Surrogate-model predictions

ML-r²SCAN+rVV10 predicts that a NbRu(110) (P4/mmm)/W(100) (Im-3m) junction has a work of separation (WoS) of 5.8 J m-2.
ML-r²SCAN+rVV10 gives a Ta5B6(010) (Cmmm)/GdNbO4(110) (C2/c) junction (remark: this method failed a lab check: work of separation) a work of separation (WoS) of 1.2 J m-2.
ML-r²SCAN+rVV10 gives an AgYTe2(100) (P-42_1m)/MgTe(10-10) (P6_3mc) junction a work of separation (WoS) of 0.5 J m-2.
ML-r²SCAN+rVV10 predicts that Fm-3m VN(100) on Fm-3m ScSb(100) has a work of separation (WoS) of 1.2 J m-2.
ML-r²SCAN+rVV10 predicts that Fm-3m Fe3Al(100) on Cmcm ZrSi2(001) has a work of separation (WoS) of 3.4 J m-2.
ML-r²SCAN+rVV10 predicts that a Zr2Ni(110) (I4/mcm)/PrBr3(11-20) (P6_3/m) junction (remark: this method failed a lab check: work of separation) has a work of separation (WoS) of 1.1 J m-2.
ML-r²SCAN+rVV10 gives a Sb2Te(0001) (P-3m1)/BN(0001) (P6_3/mmc) junction (remark: this method failed a lab check: work of separation) a work of separation (WoS) of 0.3 J m-2.
ML-r²SCAN+rVV10 gives a FeB(001) (Pnma)/Zr(10-11) (P6_3/mmc) junction a work of separation (WoS) of 4 J m-2.
ML-r²SCAN+rVV10 predicts that a Ta3B2(100) (P4/mbm)/AlSb(110) (F-43m) junction (remark: this method failed a lab check: work of separation) has a work of separation (WoS) of 2.7 J m-2.
ML-r²SCAN+rVV10 predicts that a CoAl(110) (Pm-3m)/BaO2(001) (I4/mmm) junction (remark: this method failed a lab check: work of separation) has a work of separation (WoS) of 3.8 J m-2.
ML-r²SCAN+rVV10 predicts that a PtIn2(110) (Fm-3m)/NiAs(10-10) (P6_3/mmc) junction has a work of separation (WoS) of 1.6 J m-2.
ML-r²SCAN+rVV10 gives a ZrRu(100) (Pm-3m)/YH2(111) (Fm-3m) junction a work of separation (WoS) of 3.3 J m-2.
ML-r²SCAN+rVV10 gives a TiSi2(010) (Fddd)/WS2(0001) (P6_3/mmc) junction (remark: this method failed a lab check: work of separation) a work of separation (WoS) of 0.4 J m-2.
ML-r²SCAN+rVV10 gives a W2C(111) (Pbcn)/K2PdCl4(001) (P4/mmm) junction (remark: this method failed a lab check: work of separation) a work of separation (WoS) of 1.9 J m-2.
ML-r²SCAN+rVV10 gives I4/mmm Pt2Si(101) on R-3m KSmS2(0001) (remark: this method failed a lab check: work of separation) a work of separation (WoS) of 0.5 J m-2.
ML-r²SCAN+rVV10 gives a Pt2Ge(10-11) (P-62m)/MgPd(100) (Pm-3m) junction a work of separation (WoS) of 3.1 J m-2.
ML-r²SCAN+rVV10 gives a Pd16S7(110) (I-43m)/NdZn(110) (Pm-3m) junction a work of separation (WoS) of 3.2 J m-2.
ML-r²SCAN+rVV10 predicts that a Co(110) (Fm-3m)/MgRh2O4(110) (Fd-3m) junction (remark: this method failed a lab check: work of separation) has a work of separation (WoS) of 2.8 J m-2.
ML-r²SCAN+rVV10 gives a TmMg(100) (Pm-3m)/Ti2O(0001) (P-3m1) junction a work of separation (WoS) of 3.4 J m-2.
ML-r²SCAN+rVV10 predicts that a CoGa3(111) (P4_2/mnm)/AlSb(111)B (F-43m) junction (remark: this method failed a lab check: work of separation) has a work of separation (WoS) of 1.7 J m-2.
ML-r²SCAN+rVV10 predicts that Pb(001) on top of PbF2(110) (fluorite type) (remark: this method failed a lab check: a work of adhesion's change between two substrates) has an interfacial cleavage energy of 0.3 J m-2.
ML-r²SCAN+rVV10 gives a Tb(10-10) (P6_3/mmc)/Na(110) (Im-3m) junction a work of separation (WoS) of 0.9 J m-2.
ML-r²SCAN+rVV10 gives Mg(0001) on TaB(111) (CrB structure) (remark: this method has passed no lab check, and failed one on pairs that react) an interfacial cleavage energy of 2.5 J m-2.
ML-r²SCAN+rVV10 gives Cmcm ScGe(001) on Im-3m Na(110) a work of separation (WoS) of 0.8 J m-2.
ML-r²SCAN+rVV10 predicts that CuPd(110) on TaB(111) (CrB structure) (remark: this method has passed no lab check, and failed one on pairs that react) has an interfacial cleavage energy of 4.1 J m-2.
ML-r²SCAN+rVV10 gives a VTc(100) (Pm-3m)/Cu2ZnGeTe4(001) (I-4) junction (remark: this method failed a lab check: work of separation) a work of separation (WoS) of 3 J m-2.
ML-r²SCAN+rVV10 gives a CaTi2O4(021) (Cmcm)/Ni3Si(110) (Pm-3m) junction a work of separation (WoS) of 3.6 J m-2.
ML-r²SCAN+rVV10 gives an Y2BiO2(001) (I4/mmm)/Ti3AlC(100) (Pm-3m) junction a work of separation (WoS) of 2.3 J m-2.
ML-r²SCAN+rVV10 gives a PdAs2(111) (Pa-3)/SrSn2As2(0001) (R-3m) junction a work of separation (WoS) of 1.1 J m-2.
ML-r²SCAN+rVV10 gives a HfGe2(010) (Cmcm)/Gd2BiO2(103) (I4/mmm) junction a work of separation (WoS) of 1.7 J m-2.
ML-r²SCAN+rVV10 gives Fddd Ag2SO4(011) on F-43m BAs(110) a work of separation (WoS) of 1.1 J m-2.
ML-r²SCAN+rVV10 predicts that a Nb6C5(11-1) (C2/m)/Rh(100) (Fm-3m) junction has a work of separation (WoS) of 4.6 J m-2.